Formula  Symmetry  Method  Remark  Result
La₄CuSn₆Ir₈Pd  P3̄m1  ML-r2SCAN  -  plasma frequency 3.0 eV
melt-quenched amorphous Al₄₂.₃Ge₂.₇O₂₇.₅N₂₇.₅  -  ML-r²SCAN with HSE06's shift  a learned potential made the glass; this method failed a lab check  predicted Tauc band gap 4.1 eV